The numbers that follow are not calculations or measurements: all are machine-learned estimates of what the specified method would give. Some random noise has been added.

The table lists the ML-HSE06 pair binding energy (neutral charge states, negative if unbound) for Mg on the Si sublattice in the first coordination shell of Sc at a site normally held by Ge in SiGe, ordered as zinc blende (the real alloy is random) as 2.1 eV.
The ML-HSE06 cluster binding energy (isolated neutral vacancy and dopants minus the neutral cluster) for the vacancy-dopant cluster In3V in silicon is about 5.2 eV.
The ML-HSE06 value of the pair binding energy (energy of the isolated neutral defects minus that of the neutral pair) for an interstitial C atom next to Ni at a site normally held by Si in Si (Fd-3m) is 2.2 eV.
In the case of the vacancy-centred Ga4V cluster in germanium after capturing an interstitial Ru atom (remark: all defects neutral), the incremental interstitial binding energy from ML-HSE06 is 3.0 eV.
What does ML-HSE06 give for the neutral-pair binding energy of interstitial Al next to the B_i defect in germanium? 2.4 eV.
In ML-HSE06, the pairwise binding energy associated with Se substituting for Si in the first coordination shell of a single Ni atom replacing Si in silicon (remark: all defects neutral) is 2.28 eV.
What does ML-HSE06 give for the total complex binding energy (summed formation energies of the neutral constituents minus that of the neutral cluster) of a vacancy decorated with two Ga and two Mg on adjacent substitutional sites in germanium? 3.9 eV.
Density functional theory with ML-HSE06 puts the interstitial-to-cluster binding energy for the defect in Si (Fd-3m) made by adding Zr at an interstitial site to the vacancy-dopant cluster Se2V (remark: all defects neutral) at 2.6 eV.
For a system consisting of a single Ru interstitial adjacent to a single O atom replacing Si in SiGe, ordered as zinc blende (the real alloy is random) (remark: all defects neutral), the ML-HSE06 defect-pair binding energy is about 1.8 eV.
Based on ML-HSE06, the pair dissociation energy (energy needed to split the neutral pair into isolated neutral defects) for Na at an interstitial site and substitutional Be in adjacent positions in the germanium lattice is estimated at 1.5 eV.
For an extra Ta atom between lattice sites next to a substitutional Ti atom in Si, the ML-HSE06 pair stabilization energy (energy saved by combining two neutral defects into a neutral complex) is about 1.6 eV.
Evaluating the association energy (energy released on pairing, with all species neutral) for a single Mn interstitial as a nearest neighbour of a single Se atom replacing Si in silicon with ML-HSE06 gives 0.7 eV.
Our ML-HSE06 estimate of the pair binding energy for Co on the Si sublattice paired with a single Ag interstitial at nearest-neighbour distance in silicon (remark: all defects neutral) is about 1.8 eV.
Result for substitutional Fe on the Si site and Ga at a site normally held by Si in adjacent positions in the SiGe (F-43m) lattice, ML-HSE06 level, binding energy (drop in energy from two distant neutral defects to one neutral pair): 0.2 eV.
Within ML-HSE06, the defect-pair binding energy (all species neutral, positive for attraction) for a single Mn interstitial directly beside substitutional Sb on the Ge site in SiGe, ordered as zinc blende (the real alloy is random) comes to 0.4 eV.
The ML-HSE06 value of the binding energy for a defect pair in SiGe, ordered as zinc blende (the real alloy is random) with La on the Si sublattice next to a single Zr interstitial (remark: all defects neutral) is 2.11 eV.
The short answer is that the ML-HSE06 cluster binding energy (isolated neutral vacancy and dopants minus the neutral cluster) for a single PAl3V defect in Si (Fd-3m) is 4.63 eV.
